- B1 Ga7 Hg4 O16 (space group No. 69), (1 0 0) face, from the bulk band edges: ML-r²SCAN VBM depth below vacuum 6.5 eV
- Ag1 S2 Se1 Sr1 Y1 (space group No. 63), (0 0 1) face, from the bulk band edges: ML-r2SCAN+rVV10 VBM depth below vacuum 5.1 eV
- F6 Hg2 Zn1 (space group No. 64), (0 0 1) face, from the bulk band edges: ML-HSE VBM depth below vacuum 9.2 eV
- ordered CdTe0.75S0.25 (space group No. 121), (0 0 1) face, from the bulk band edges: ML-HSE VBM depth below vacuum 5.6 eV